Estimates for ideal, clean interfaces

Ti3B4(001) covered by Al(100) by surrogate r2SCAN+rVV10 -> work of separation 3.15 J m-2
Sr4As2O(101) covered by V6Si5(110) by surrogate r2SCAN+rVV10 (remark: this method failed a lab check: work of separation) -> work of separation 1.68 J m-2